| Crystal | Space group | Case | Theory | Remark | Result |
|---|---|---|---|---|---|
| Cr3RbO5 | C2/m | point defect P_Cr | an ML model of the study of a defect (r2SCAN, against HSE06's band edges) | further charges may be stable | E_form (mid-gap Fermi level, growth conditions favoring the defect) 2.20 eV |
| SnMo electrode on a-ZrO2 | - | - | ML-r2SCAN | a learned potential made the glass | unrelaxed work of adhesion 0.49 J m⁻² |
| Al4Fe8Er (001) | I4/mmm | - | ML-r2SCAN | - | γ_surf 1.97 J m⁻² |
| Sn3Ni12Hf (114) | P4/mmm | - | ML-BEEF-vdW, on RPBE's structures | - | energy of adsorption Ead of hydrogen at the BEEF-vdW level -0.82 eV |
| W3V2LuEuO17 | I-42m | - | ML-r2SCAN+U | - | heat of formation -2.61 eV atom⁻¹ |
| a-Hf14.3Ba12.8Ti10.5O62.4 | - | - | ML-r2SCAN | a learned potential made the glass | ε(0) 16.4 |
| P63/mmc MoS2(0001) on F-43m BAs(110) | - | - | ML-r2SCAN+rVV10 | this method failed a lab check | W_sep 0.26 J m⁻² |
| Hf2Rb3P5S18 | Cc | - | ML-r2SCAN+rVV10 | - | hole effective mass 6.3 m0 |
| Ba3Te2Mo3SeO15F6 | C2/c | - | ML-HSE06 | - | predicted energy gap 4.29 eV |
| NiPt3N4 | P-43n | (100) surface | ML-PBEsol | - | vacuum work function 5.31 eV |
| USr2O5 | P2/c | - | ML-HSE06 with spin-orbit coupling where it matters, averaged at 300 K, over all directions | - | average effective mass of holes with the HSE06 hybrid functional 3.4 m0 |
| PtIn2(110) on a ZnSb(001) substrate | - | - | ML-r2SCAN+rVV10 with HSE06 band edges | this method failed a lab check | φBn 0.55 eV |
| TaBiO4 | Pbcn | - | ML-r2SCAN | - | clamped-ion permittivity ε∞ computed with the r2SCAN functional 5.58 |
| chromium in ruthenium at 650 K | - | - | ML-r2SCAN | - | grain-boundary segregation free energy ΔG_seg -0.18 eV |
| Rh(111) on a Ba3P4(110) substrate | - | - | ML-r2SCAN+rVV10 with HSE06 band edges | this method failed a lab check | φBn 0.49 eV |
| Zr2ScN3 (10-12) | P-3m1 | - | an ML model of the study of adsorption in HSE06+D4 (starting from r2SCAN+rVV10's structures) | - | E_ads(O) from HSE06+D4 -0.78 eV |
| KZn2BO3Cl2 | R32 | point defect Mn_Zn | ML-r2SCAN with HSE06 band edges | further charges may be stable | (0/1+) thermodynamic transition level above the valence band edge 1.63 eV |
| CaAl on amorphous SiO2 | - | - | ML-r2SCAN | a learned potential made the glass | unrelaxed work of adhesion 2.27 J m⁻² |
| Fm-3m Co2FeAl(100) on R-3m CdCl2(0001), fit 2 | - | - | ML-r2SCAN+rVV10 with HSE06 band edges | this method failed a lab check | φBn 0.29 eV |
| VB/β-Ga2O3(001) interface | - | - | ML-r2SCAN with HSE06 band edges | this method failed a lab check | φBn 0.09 eV |
| Au2IrSc8 | C2/m | pair of Au_Ir and Ir_Au antisite defects, charge: 0 | ML-r2SCAN | - | antisite pair formation energy (nearby sites) 0.17 eV |
| Ca5Pt2Sb6 | Pbam | - | ML-r2SCAN+rVV10, quasi-harmonic to first order | - | direction-averaged linear expansion coefficient αL(300 K) computed with the r2SCAN functional 14.5 ×10⁻⁶ K⁻¹ |
| PbSe(100)/AlInN2(010) [wurtzite (10-10)] heterointerface | - | - | ML-r2SCAN+rVV10 with HSE06 band edges | - | VBO (PbSe relative to AlInN2) 1.55 eV |
| In2CdGeAs4 | I-42m | point defect Mg_In | ML-HSE06 | further charges may be stable | (1-/0) thermodynamic transition level above the valence band edge 0.02 eV |
| Mo2O5 | Cmmm | - | ML-r2SCAN | - | predicted energy gap 0.00 eV |
| YGa/GaN(10-10) interface | - | - | ML-r2SCAN | - | interfacial energy σ 0.58 J m⁻² |
| C16H12F4N2 | P21/c | - | ML-r2SCAN+rVV10 | - | hole effective mass 6.9 m0 |
| UBa2Cs2S6 | C2/m | - | ML-r2SCAN+rVV10 | - | hole effective mass 2.42 m0 |
| Mo3TiZr3YN12 | Cmmm | - | ML-r2SCAN | - | heat of formation -1.16 eV atom⁻¹ |
| KNdS2(0001)/rhombohedral Al2O3(01-12), coincidence cell 2 | - | - | ML-r2SCAN+rVV10 | this method failed a lab check | W_sep 0.23 J m⁻² |
| PtS2 | R-3m | point defect Bi_S | ML-r2SCAN+rVV10 with HSE06 band edges | further charges may be stable | (1-/0) thermodynamic transition level above the valence band edge 0.95 eV |
| In4Nb5Ca | P4/mmm | - | ML-r2SCAN, quasi-harmonic to first order | - | direction-averaged linear expansion coefficient αL(300 K) computed with the r2SCAN functional 10.1 ×10⁻⁶ K⁻¹ |